Learned estimates of DFT results for known or invented materials.

ML-r2SCAN gives a (010) slab of Hg$_{2}$CdS$_{3}$ (Cmc2$_{1}$, #36) (from the bulk band edges) an ionization potential of 5.92 eV.

ML-HSE06 predicts that a (100) slab of Ba$_{2}$SiSe$_{4}$ (Pnma, #62) (from the bulk band edges) has an ionization potential of 5.13 eV.